tetragonal AlGaAs2(001) [zincblende (100)] deposited on hexagonal Si3N4(10-10) / ML-r2SCAN+rVV10 with HSE06 band edges / valence band lineup (film measured from the substrate) 1.34 eV
In3Zn7Al2 (Cccm) / ML-r²SCAN / ΔEf 0.07 eV atom⁻¹
a-Al2O3 with a Sr3Ti metal gate / ML-r²SCAN (remark: a learned potential made the glass) / unrelaxed interfacial separation energy per unit area 2.75 J/m^2
Ta2MoO7 (Cm) / ML-r2SCAN+U / average electron effective mass 1.27 mₑ
Ag(110)–1L-α-In2Se3 (tetrahedral In down) interface / ML-r2SCAN+rVV10 with HSE06 band edges (remark: this method failed a lab check) / φBn 0.11 eV
B3TaO7 (Cc) / ML-r²SCAN / valence-band hole effective mass 3.16 mₑ
TiAl(101) on Nb2O5(110) / ML-r2SCAN+rVV10 with HSE06 band edges / φBn 0.30 eV
Ca3GeBr2 (Immm) / ML-r2SCAN+rVV10 / average electron effective mass 0.35 mₑ
LaAlO3/KNbO3 on KTaO3(001) / an ML model of a dielectric-dependent hybrid with spin–orbit coupling (remark: this method failed a lab check) / conduction band lineup (second layer measured from the first layer) -2.30 eV
Na2MgSiS4 (C2/c) / ML-G0W0 with spin-orbit coupling / predicted band gap 5.11 eV
CaPdTeO6 (P321) / ML-r²SCAN / high-frequency dielectric constant ε∞ (r2SCAN) 4.91
a-ZrO2 with a Ta3La metal gate, with 4.5 interfacial O atoms per nm² / ML-r²SCAN (remark: a learned potential made the glass) / unrelaxed interfacial separation energy per unit area 3.29 J/m^2